This document contains no calculations or measurements, only machine-learned estimates of what each named method would give. Some random noise has been added.

System: an interstitial vanadium atom where CaSi meets Ge(001) (remark: an idealized interface); functional: surrogate r2SCAN; solute segregation energy (energy with the dopant at its preferred interface site less that with it in the semiconductor): about -2.6 eV.
With surrogate r2SCAN, the interface segregation energy for interstitial Mn at the interface that Si(001) forms with La5Si3 (remark: an idealized interface) is -1.7 eV.
Density functional theory with surrogate r2SCAN puts the segregation energy (energy change on moving the dopant from inside the semiconductor to its most stable interface site) for Au at an interstitial site in the interfacial region of Lu/SiGe(110) (remark: an idealized interface) at -3.3 eV.
Surrogate r2SCAN interface segregation energy (referenced to the dopant inside the semiconductor, negative if the best interface site attracts it) for Se occupying one Si site where LaSe meets Si(111) (remark: an idealized interface): -2.90 eV.
Surrogate r2SCAN | an interface between YIn3 and Si(110) containing Se on a host lattice site (remark: an idealized interface) | interfacial dopant segregation energy | -3.1 eV
The interfacial segregation energy (energy at the preferred interface site, taking the semiconductor interior as zero) that surrogate r2SCAN assigns to one Zr atom in an interstitial position at the buried interface of Cr3Ga-covered Si(001) (remark: an idealized interface) is about -2.5 eV.
The entry for one C atom in an interstitial position placed at the TaC-on-SiGe(001) interface (remark: an idealized interface) records the surrogate r2SCAN energy of segregation (dopant at the optimal interface site minus dopant in the semiconductor) as -2.8 eV.
Result for an interface between Sr (fcc) and Ge(001) containing As at a site normally held by Ge (remark: an idealized interface), surrogate r2SCAN level, interface segregation energy: -1.6 eV.
In the surrogate r2SCAN description of the TiSi2/Ge(111) interface with the Si-on-Ge substitution (remark: an idealized interface), the segregation energy (best interface site versus semiconductor bulk, negative values favour pile-up) is -0.38 eV.
Within surrogate r2SCAN, the segregation energy (negative when the best interface site is more stable than a site inside the semiconductor) for one S atom in an interstitial position at the Si(110) face beneath a layer of Er (remark: an idealized interface) comes to -3.92 eV.
The surrogate r2SCAN number for the dopant segregation energy (positive if the dopant prefers the semiconductor interior to every interface site) of a substitutional Se atom where V3Si meets Ge(110) (remark: an idealized interface) is -3.1 eV.
The surrogate r2SCAN result for the segregation energy (negative when the best interface site is more stable than a site inside the semiconductor) of substitutional P located at the Si(111)/HfGe boundary (remark: an idealized interface) is -1.11 eV.
The segregation energy per dopant atom obtained with surrogate r2SCAN for Bi substituting for Si placed at the ScGa2 (relaxed from COD 1523235)-on-Si(001) interface (remark: an idealized interface) is about -0.5 eV.
The surrogate r2SCAN best-site segregation energy (interface minus semiconductor interior) for substitutional Zn on the Si site sitting between the amorphous La0.8Si0.2O1.6 film and the Si(001) surface (remark: an idealized interface; a learned potential made the glass) is -0.97 eV.
